Estimates, from a fitted model

ML-estimated static permittivity
Ga0.5Cr1.5O3 12.0
BaSiSnO5 11.4
MgP4Se7 12.1
Ce2(MoO4)3 10.1
SmLaO3 28.1
Pnma LaCuPO5 10.9
Ba2Yb0.94Ce0.018Ho0.06NbO6.036 34.6
Er2Zr2O7 34.4
Pnma ZnCr1.88La0.12O4 10.6
InTiPO6 15.8
V3BiO9 27.5
SeF4 7.0
Ba2Mg0.97Zn0.03WO6 18.4
YNdO3 21.9
Sr2Ge2CuO7 8.8
FeF2.85Cl0.15 8.7
Be0.3Zn0.7O 8.1
SmH3(SiO2)3 6.4
P21/c FeCl3O9 6.1
EuBi3O6 25.7
GePd2O4 9.6
Sc4CuTePt2Se8 19.0
TaMn2InO6 19.6
Y3TaAgH3O6 13.7
Pnma La0.17Ca0.83MnO3 33.1
Hf0.19SrTi0.81O3 212
ReBr4 5.6
Ba3Ta2PbO9 77
PbZr0.3Sn0.7O3 192
BiTiAsO6 47.0
P21/c Ag2.55Rb0.45O4 13.3
EuTiSbO6 22.4